| Formula | Space group | Theory | Remark | Estimated bandgap [eV] |
|---|---|---|---|---|
| KAg3Zn2Cl8 | P-43m | ML-HSEsol | - | 3.79 |
| LaTe2O5Br | I4/mmm | ML-HSE06 hybrid DFT | - | 2.97 |
| KNa3Ca2O4 | P2_1/m, monoclinic | ML-HSE06 hybrid DFT | - | 4.09 |
| LaMoN3 | Pna2_1, orthorhombic | ML-HSE06 hybrid DFT | - | 1.77 |
| CuGaHfSe3 | Cmcm, orthorhombic | ML-HSE06 with spin-orbit coupling | - | 0.88 |
| SrV2O6 | P6_322, hexagonal | ML-HSE06 hybrid DFT | - | 3.83 |
| K3LiCu2F9 | P-3m1, trigonal | ML-HSE06 hybrid DFT | - | 0.08 |
| SrSmGaO4 | Pna21 | ML-HSE06 hybrid DFT | 4f levels left out | 5.41 |
| CaCuAs2O7 | P2_1/c, monoclinic | ML-HSE06 hybrid DFT | - | 4.31 |
| Ca9Ge3N2 | P-3m1 | ML-HSE06 hybrid DFT | - | 0.00 |
| MnNi4Pt5O20 | P3m1, trigonal | ML-HSE06 hybrid DFT | - | 0.00 |
| YGa3Se6 | R3, rhombohedral | ML-HSE06 hybrid DFT | - | 1.08 |